Estimates, from a fitted model

# ML-estimated electron affinity EA [electron-volts]; ML-estimated formation enthalpy [eV per atom]; ML-estimated volume modulus [GPa]
C3FeN3RbSe3: 3.2, -0.02, 15.7
Na3As6N11 (P2_13, No. 198): 2.6, 0.04, 60
GdHoO3: 0.77, -3.86, 148
Al0.99In0.01Sb: 3.8, -0.25, 57